Crystal	Space group	Functional	Remark	Predicted band gap E_g [eV]
Au6Ca5Ba	Cmce, No. 64	ML-r2SCAN meta-GGA	-	0.00
hexagonal Be3N2	-	ML-r2SCAN meta-GGA	-	3.90
Cu9Zn3Y6La2	C2, No. 5	ML-r2SCAN meta-GGA	-	0.00
Sn4Ag4Na3	I-43m, No. 217	ML-r2SCAN meta-GGA	-	0.00
ordered GeTe0.5Se0.5	P3m1, No. 156	ML-r²SCAN+rVV10	-	0.42
Ni12Tm2P7	P-6m2, No. 187	ML-r2SCAN meta-GGA	4f levels left out	0.00
Ca7In7Te2Au7Se22	Cmcm, No. 63	ML-r²SCAN+rVV10	-	0.00
Pa3Sb	Pm-3m, No. 221	ML-r²SCAN+rVV10	-	0.00